| Compound | Symmetry | System | Method | Remark | Result |
|---|---|---|---|---|---|
| ZnNiAs2O7 | P21/c | - | ML-r2SCAN+U | - | incompressibility 105 GPa |
| In2Ge2Se3S4 | P4/ncc | - | ML-GW (G0W0 from HSE06) | - | predicted band-gap energy 3.08 eV |
| junction between MgTe0.8125Se0.1875 and Mg0.6875Zn0.3125Te on Zn0.3125Mg0.6875Te(001) | - | - | ML-HSE06 + SOC | this method failed a lab check | band offset CBM(Zn0.3125Mg0.6875Te) − CBM(MgSe0.1875Te0.8125) -0.02 eV |
| RePTe3 | P2_1/m | neutral P vacancy, P-rich | ML-r2SCAN+rVV10 | - | ΔEf 1.10 eV |
| Te71In20Se9 glass | - | - | ML-r2SCAN+rVV10 | a learned potential made the glass | formation energy relative to the pure elements -0.13 eV per atom |
| mercuric fluoride (HgF2) | P4_2/mnm | - | ML-r2SCAN+U and HSE06 | - | static relative permittivity 9.2 |
| LiY2MgSn2Bi2 | P-4m2 | - | ML-r2SCAN+rVV10 | - | predicted band-gap energy 0.00 eV |
| Se56Te18Sb17Ga9 glass | - | - | ML-r2SCAN+D3 | a learned potential made the glass | energy of formation (E_form) -0.16 eV per atom |